| crystal | space group | method | wavenumber of the most intense infrared band [cm-1] |
|---|---|---|---|
| tetragonal GaNaO8W2 | P4_2mc, #105 | ML-r²SCAN+U and HSE06 | 544 |
| trigonal BaBeS9Sr4Tl2 | P-3m1, #164 | ML-r²SCAN+rVV10 and r²SCAN | 303 |
| monoclinic F22K12Na6Pd | Cm, #8 | ML-r2SCAN | 387 |
| Mg2GeSiAs4 | I-4 | ML-r²SCAN+rVV10 and r²SCAN | 375 |
| monoclinic CaLaNiO6Ta | P2_1, #4 | ML-r²SCAN+U and HSE06 | 336 |
| orthorhombic BiGaLa2O7Sr | Cmm2, #35 | ML-r2SCAN | 253 |
| orthorhombic AlNbO8Sr4 | Cmmm, #65 | ML-r2SCAN | 337 |
| orthorhombic CaCr2O14P4 | P2_12_12, #18 | ML-r²SCAN+U and HSE06 | 1000 |